Estimates, from a fitted model

# ML-estimated maximum zone-centre phonon frequency [cm^-1]; ML-estimated bulk modulus [GPa]; ML-estimated elastic modulus E [GPa]; ML-estimated Debye temperature [K]; ML-estimated thermal conductivity [W m⁻¹ K⁻¹]
La2.92Ca0.08OsO7 = 759 128 157 378 1.96
Nd₄FeCuSe₆O₂₆ = 953 63 76 331 2.27
Ba₃Zr₂BeF₁₆ = 724 51 63 296 1.57
HgH2N = 2310 20.9 25.4 164 2.36
Ga₅B₂C₃N₃ = 1298 136 213 572 16.4
GeNCl = 879 32.5 59 299 9.2
Cs₂Rb₉Cd₇Br₄Cl₂₁ = 270 22.9 27.2 182 0.67
Cr₅CuHg₂O₁₂ = 776 154 132 369 2.76
CaIr0.1Rh0.9O3 = 663 172 184 475 3.25
CaGeS₃ = 438 39.7 53 294 1.69
MgCd2O3 = 481 140 146 411 6.0
MnNiWO6 = 864 178 210 479 3.98
ZnFe₂S₄ = 369 75 80 344 4.75
ScAl(BiO3)2 = 758 112 143 374 1.91
NaSi₂As₂ = 489 38.8 55 286 5.1
ReW = 133 340 408 377 48.2
CrSH = 1731 34.6 67 337 6.0
Bi₄SiY₄ = 280 61 84 210 1.46
trigonal Sr₃Nb₂ZnO₉ (space group No. 164) = 825 145 165 403 2.15
Mn₃Sb₂Pb₂F₂₄ = 720 27.4 36.2 229 0.95
Cs₀.₅K₀.₅F = 193 28.5 35.0 230 1.23
AsFeMoS₇ = 501 23.5 36.8 235 2.72
strontium diselenite = 867 33.2 43.4 263 1.67
rhombohedral zirconium nitride fluoride (space group No. 166) = 665 157 214 516 6.8